* ZrPd$_9$Mg$_2$ (space group P4/mmm, no. 123): ML-DFT-r2SCAN interband ε$_2$ at 2 eV 27.2
* Hf$_2$Mg$_7$In$_{16}$Pt$_8$ (space group Pmm2, no. 25): ML-DFT-r2SCAN ρ$_0$ × λ 23.6 ×10⁻¹⁶ Ω m²
* Ti$_8$In$_{10}$Si$_4$Sn$_5$W$_6$ (space group C2, no. 5): ML-DFT-r2SCAN elastic tensor component C$_{44}$ 61.2 GPa
* ordered In$_{0.75}$Al$_{0.25}$Sb (space group I$\bar{4}$2m, no. 121), substitutional tin on the indium site: ML-DD-RSH-CAM (remark: further charges may be stable) (+/0) thermodynamic transition level below the conduction band edge 0.00 eV
* NiAgAu (space group P4/nmm): ML-DFT-r2SCAN σ$_{abs}$/V for a small spherical nanoparticle in water at λ = 400–700 nm 21.9 μm²/μm³
* Sr$_3$Cd$_2$P$_4$ (space group Pnnm, no. 58): ML-DD-r²SCANH with spin-orbit coupling E$_g$^dir − E$_g$ (DD-r2SCANH) 0.047 eV
* CsMgAcBr$_6$ (space group P$\bar{3}$1c, no. 163): ML-r²SCAN with spin–orbit coupling r2SCAN band gap with spin-orbit coupling 4.97 eV
* MgZnAs$_2$S$_5$ (space group Pca2$_1$, no. 29): ML-r²SCAN+rVV10 shifted to the HSE06 gap estimated absorption onset energy minus bandgap 0.252 eV
* Ba$_8$Eu$_4$PuTl$_3$O$_{24}$ (space group Pm, no. 6): ML-r²SCAN+U separation of the two highest valence bands in the VBM spin channel 0.012 eV
* PuMg$_3$Cu$_7$Si$_4$Pt$_9$ (space group Fmmm, no. 69): ML-DFT-r2SCAN modulus of elasticity in tension 165 GPa
* Co$_3$Mg$_9$Mn$_2$ (space group Immm, no. 71): ML-DFT-r2SCAN interband ε$_2$ at 2 eV 20.0
* ScRuIn2 (space group Cmcm): ML-DFT-r2SCAN (remark: probably metallic, and in good metals electrons carry most of the heat) minimum lattice thermal conductivity κ$_{min}$ 0.627 W/mK
* N$_4$H$_{10}$Cl$_4$S$_2$Te (space group P2$_1$, no. 4): ML-r²SCAN+rVV10 shifted to the HSE06 gap α at 589 nm (direct transitions only) 0.0 per μm
* Ta$_6$ZnPbN$_{18}$ (space group P1, no. 1): ML-r²SCAN+U minimum lattice thermal conductivity κ$_{min}$ 0.89 W/mK
* K$_2$ZnHfSeS$_3$ (space group Cm, no. 8): ML-DFT-HSE06 sub-bandgap reflectance 0.146
* Zn$_3$In$_2$O$_4$ (space group R$\bar{3}$m, no. 166): ML-DFT-r2SCAN maximum ρλ over the transport axes 209 ×10⁻¹⁶ Ω m²
* Ta$_4$Nb$_{39}$NiRu$_3$Pt$_9$ (space group P3m1, no. 156): ML-DFT-r2SCAN 650 nm reflectance 65.9 %
* Sc$_3$ZrN (space group Cmcm, no. 63): ML-DFT-r2SCAN Re(ε) at 633 nm 0.2
* Fr9Bi2P2H18Ir5 (space group P21/m): ML-r²SCAN with spin–orbit coupling CB spin-splitting coefficient α 0.0000 eV Å
* Hf$_3$Sc$_9$V$_4$As$_8$C$_8$ (space group P4/nmm, no. 129): ML-DFT-r2SCAN maximum spin moment within an atomic sphere 0.56 μB
* Co$_5$ZnAl$_2$ (space group Pbam, no. 55): ML-DFT-r2SCAN calculated density 7.42 g/cm3
* C$_4$H$_7$CdIN$_2$OS$_2$ (space group P2$_1$/c, no. 14): ML-DFT-HSE06 estimated lowest direct energy gap with spin–orbit effects 4.38 eV
* La$_6$As$_3$P$_2$Te (space group C2/m, no. 12): ML-r²SCAN+rVV10 Poisson ratio 0.249
* C$_8$H$_9$AgF$_8$N$_4$Pt (space group P4/nmm, no. 129): ML-r²SCAN+rVV10 shifted to the HSE06 gap Δn (long-wavelength limit) 0.050
* Ca(111) [Fm$\bar{3}$m]/MoS$_2$(0001) [P6$_3$/mmc] junction: ML-r²SCAN+rVV10 interface dipole barrier -1.64 eV
* K$_2$Fe$_4$O$_7$ (space group P$\bar{3}$1m, no. 162): ML-r²SCAN+U shifted to the HSE06 gap birefringence at 589 nm 0.071
* Mg$_5$Al$_5$Sn$_2$MoRh (space group Pbam, no. 55): ML-DFT-r2SCAN ρ$_0$ × λ 23.9 ×10⁻¹⁶ Ω m²
* Ca$_2$GeSi$_2$ (space group C2/m, no. 12): ML-DFT-r2SCAN 550 nm reflectance 41.6 %
* WSi$_2$(110) [I4/mmm]/V$_3$B$_2$(201) [P4/mbm] junction, lattice match 2: ML-r²SCAN+rVV10 contact potential V$_c$ -0.30 eV
* RbPdFeSnS4 (space group I-4): ML-DFT-r2SCAN largest atomic magnetic moment 3.30 μB
* La2CoGe2 (space group C2/m): ML-DFT-r2SCAN E$_{coh}$ per atom 4.76 eV atom⁻¹
* Bi3CrO6 (space group Cmc21), (010) surface: ML-DFT-r2SCAN azimuthally averaged tensile surface stress 0.22 N/m